Estimated by a model fitted to DFT

[ML-estimated r2SCAN+rVV10] Fm-3m Co2FeAl(110) on C2/m HgCdO2(100) (remark: this method failed a lab check: work of separation): work of separation = 2.4 J/m²
[ML-estimated r2SCAN+rVV10] P21/m ZrTe3(001) on Pnma Sb2Se3(100) (remark: this method failed a lab check: work of separation): work of separation = 0.3 J/m²
[ML-estimated r2SCAN+rVV10] P4̄3m Cu₃VS₄(110) covered by P4̄m2 Ga₂AsP(100) [zincblende (110)]: work of separation = 1 J/m²
[ML-estimated r2SCAN+rVV10] Pm3̄m YZn(100) covered by I4/mcm CuAl₂(110): work of separation = 2.7 J/m²
[ML-estimated r2SCAN+rVV10] Pa3̄ RuSe₂(100) covered by Pnma SrZrO₃(010): work of separation = 0.8 J/m²
[ML-estimated r2SCAN+rVV10] Pt(001) on Ta2O5(110) (B-type pentoxide structure) (remark: this method failed a lab check: a work of adhesion's change between two substrates): work of separation = 1.2 J/m²
[ML-estimated r2SCAN+rVV10] P6₃/mmc Ti₂AlN(101̄0) covered by Pmmn RuB₂(001): work of separation = 3.5 J/m²
[ML-estimated r2SCAN+rVV10] Fm-3m DyH2(111) on P4132 Ta3Al2C(110): work of separation = 2.3 J/m²
[ML-estimated r2SCAN+rVV10] Im3̄m Li(111) covered by P6₃/mcm Y₅Ge₃(0001): work of separation = 1.5 J/m²
[ML-estimated r2SCAN+rVV10] P6₃/mmc SrAgP(101̄0) covered by Pca2₁ PtGeSe(010): work of separation = 0.8 J/m²
[ML-estimated r2SCAN+rVV10] P6₃mc GaN(101̄0) covered by Fm3̄m BaF₂(110): work of separation = 0.8 J/m²
[ML-estimated r2SCAN+rVV10] P4₂/mnm SnO₂(110) covered by Cmcm HfSi₂(001) (remark: this method failed a lab check: work of separation): work of separation = 1.9 J/m²
[ML-estimated r2SCAN+rVV10] P6/mmm TaB2(10-11) on Pm-3m FeNi3(110): work of separation = 3.8 J/m²
[ML-estimated r2SCAN+rVV10] P6₃/mmc Pt₂Si₃(0001) covered by Pmmn Ag₃Sn(100): work of separation = 1.9 J/m²
[ML-estimated r2SCAN+rVV10] Ce(001)/B-type pentoxide-type Ta₂O₅(111) interface (remark: this method failed a lab check: a work of adhesion's change between two substrates): work of separation = 2.2 J/m²
[ML-estimated r2SCAN+rVV10] Fd-3m Pd13Te3(111) on P63/mmc Zr(0001): work of separation = 4.4 J/m²
[ML-estimated r2SCAN+rVV10] P-6m2 WC(10-10) on P-3m1 MgBe2N2(0001) (remark: this method failed a lab check: work of separation): work of separation = 0.8 J/m²
[ML-estimated r2SCAN+rVV10] P4₂/mnm MgSb₂O₆(100) covered by P3₁21 Te(101̄0): work of separation = 0.4 J/m²
[ML-estimated r2SCAN+rVV10] P4/nmm PrOCl(001) covered by C2/m Pt₃Si(110) (remark: this method failed a lab check: work of separation): work of separation = 0.6 J/m²
[ML-estimated r2SCAN+rVV10] Im3̄m Li(100) covered by I4̄3d Cu₁₅Si₄(100): work of separation = 2.1 J/m²
[ML-estimated r2SCAN+rVV10] Fd-3m LuIr2(111) on P3121 Te(10-10) (remark: this method failed a lab check: work of separation): work of separation = 2.6 J/m²
[ML-estimated r2SCAN+rVV10] Sc(0001)/TiSi₂(111) (C49 type) interface (remark: this method has passed no lab check, and failed one on pairs that react): work of separation = 3.4 J/m²
[ML-estimated r2SCAN+rVV10] Pnnm OsP2(001) on Fd-3m MgAl2O4(111): work of separation = 2 J/m²
[ML-estimated r2SCAN+rVV10] R3̄m Y₂C(101̄4) covered by P4/nmm Ta₂Se(001): work of separation = 1.3 J/m²
[ML-estimated r2SCAN+rVV10] Pm3̄m BaSnO₃(100) covered by Fdd2 Y₃Ge₅(001) (remark: this method failed a lab check: work of separation): work of separation = 1.6 J/m²
[ML-estimated r2SCAN+rVV10] P2₁2₁2₁ BeO₂H₂(001) covered by Fm3̄m LiF(100): work of separation = 0.3 J/m²
[ML-estimated r2SCAN+rVV10] Mo(110)/TiO₂(101) (rutile type) interface (remark: this method failed a lab check: a work of adhesion's change between two substrates): work of separation = 2.5 J/m²
[ML-estimated r2SCAN+rVV10] Pm3̄m LaMg(100) covered by I4̄ Zr₃Te(100): work of separation = 2.3 J/m²
[ML-estimated r2SCAN+rVV10] Fm-3m ZrC(100) on R-3m LiRhO2(10-14) (remark: this method failed a lab check: work of separation): work of separation = 2 J/m²
[ML-estimated r2SCAN+rVV10] Pnma PdGe(101) on P-3m1 Ti2O(01-11): work of separation = 2.8 J/m²
[ML-estimated r2SCAN+rVV10] Pbcn V2C(010) on Pm-3m BaNbO3(111): work of separation = 3.3 J/m²
[ML-estimated r2SCAN+rVV10] R3̄m KErTe₂(101̄1) covered by P3̄m1 Hf₂N₂S(011̄1): work of separation = 0.4 J/m²